Predictions of a model fitted to DFT for materials that may not exist:

[ML-r²SCAN+U] CrTeO4 (space group Pnma): maximum phonon frequency = 799 cm^-1
[ML-r²SCAN] Cs3NCl2O9 (space group P-4): maximum phonon frequency = 1345 cm^-1